A fitted model's guesses (not simulated directly):

- junction between GaAsSb (Sb content 31.25%) and InAlAs (In content 6.25%) on GaAs(001): ML-HSE06+SOC (remark: this method failed a lab check) VBO (first layer relative to the second layer) 1.00 eV
- monoclinic Rb$_{2}$Mg$_{3}$Te$_{4}$ (Pm): ML-DFT (r2SCAN) ion-clamped dielectric constant 4.46
- triclinic Ta$_{3}$Re$_{25}$Ni$_{2}$Te$_{40}$ (P$\bar{1}$): ML-r²SCAN+rVV10 hole mass 1.77 m_0
- rhombohedral ZnGa$_{6}$Al$_{12}$ (R$\bar{3}$): ML-DFT (r2SCAN) ω$_{p}$ 7.31 eV
- amorphous Y$_{0.8}$B$_{0.2}$O$_{1.5}$ deposited on Ga$_{2}$AsP: ML-r²SCAN with hybrid band edges (remark: a learned potential made the glass; this method failed a lab check) CBO (insulator relative to the semiconductor) 1.72 eV
- cubic Ho$_{3}$SnO(100) surface (Pm$\bar{3}$m): ML-DFT (r2SCAN) γ$_{surf}$ 0.84 J/m2
- NiPb on an amorphous Al$_{2}$O$_{3}$ substrate, with 4.5 interfacial O atoms per nm²: ML-DFT (r2SCAN) (remark: a learned potential made the glass; this method failed a lab check) metal gate effective work function 4.82 eV
- a-(ZnO)$_{0.64}$(SiO$_{2}$)$_{0.236}$(In$_{2}$O$_{3}$)$_{0.096}$(Ga$_{2}$O$_{3}$)$_{0.028}$: ML-r²SCAN+rVV10 (remark: a learned potential made the glass) energy of formation -2.00 eV atom⁻¹